Be8 F40 Ga7 In1 (C2/c) by ML-HSE -> predicted bandgap energy 7.8 eV
Ag3 Ga8 La1 Se14 (Cm) by ML-HSE -> predicted bandgap energy 1.4 eV
Cs6 K4 Sb10 Si5 (P-1) by ML-HSE -> predicted bandgap energy 1.7 eV
B1 Na2 O3 Rb1 (Pmmn) by ML-HSE -> predicted bandgap energy 4.8 eV
KBa2Al2NiF13 (I4mm) by ML-HSE -> predicted bandgap energy 6.7 eV
Ce3 Cr4 Ga1 In1 V1 (P4/mmm) by ML-HSE -> predicted bandgap energy 0.0 eV
Co2 Cu1 Te4 (C2/m) by ML-HSE -> predicted bandgap energy 0.0 eV
Cu3 S2 Ta1 Te2 (Cmm2) by ML-GW (G₀W₀@r2SCAN) -> predicted bandgap energy 1.9 eV